Formula, Functional, Remark, Density [g/cm³]
glassy 46.5Al2O3–28.9Ta2O5–24.6SiO2 (mol%), an ML model of a learned potential, -, 4.6
amorphous Nb39Ti33Si28 oxide, ML-r2SCAN+rVV10, a learned potential made the glass, 3.6